Estimated by a model fitted to DFT

Formula & System & Theory & Result \\
\hline
wurtzite GaN & Ga(i)–Cr(i) complex & ML-estimated DFT-HSE06 & pair binding energy (EF at the VBM, > 0 is attractive) -2.41 eV \\
alpha-Ge & Zn(Ge)–B(Ge) complex & ML-DFT-HSE06 & pair binding energy (neutral defects, > 0 is attractive) -0.6 eV \\